## Zn(0001) contact to single-layer PdSe2
ML-r²SCAN+rVV10 results
unrelaxed work of separation: 0.54 J/m²

## Pb(110) contact to single-layer MoSi2N4
ML-r²SCAN+rVV10 results
unrelaxed work of separation: 0.29 J/m²

## Ag5Sb2P3Pd15Pt10 (P4/mmm), (113)-oriented surface
ML-r2SCAN results
surface energy: 1.40 J/m²

## a-Ga33S65Si2
ML-r²SCAN with HSE06's shift results
remark: a learned potential made the glass; this method failed a lab check
estimated Tauc gap: 2.54 eV